amorphous SiO₂/HfO₂ gate stack with 75% Nd–25% Ga oxide dipole layer by ML-DFT (r2SCAN) (remark: a learned potential made the glass; this method failed a lab check; the HfO2 is largely crystalline) -> ΔVt -0.461 V
amorphous SiO2/HfO2 with an oxide layer of 75% Zr and 25% Rb by ML-DFT (r2SCAN) (remark: a learned potential made the glass; this method failed a lab check; the HfO2 is largely crystalline) -> ΔVt -0.674 V
amorphous SiO2/HfO2 with an oxide layer of 50% Nd and 50% Sc, at 3.6×10¹⁴ cations/cm² by ML-DFT (r2SCAN) (remark: a learned potential made the glass; this method failed a lab check; the HfO2 is largely crystalline) -> ΔVt -0.381 V
a-SiO₂/a-HfO₂ (Ta oxide layer, 3.6×10¹⁴ cations cm⁻²) by ML-DFT (r2SCAN) (remark: a learned potential made the glass; this method failed a lab check; the HfO2 is largely crystalline) -> ΔVt -0.220 V